Neural-network predictions for possibly hypothetical materials:

Within ML-r2SCAN with HSE06's shift, amorphous Au73Si27 oxide (remark: a learned potential made the glass; this method failed a lab check) is found to have an estimated Tauc gap energy E_T of 3.27 eV. Interstitial K in BaYScO4 (Pnma) was studied in an ML model of the study of a defect (r2SCAN, against HSE06's band edges) (remark: further charges may be stable), where its defect formation energy E_f (E_F at midgap, most favorable chemical potentials) equals 4.51 eV.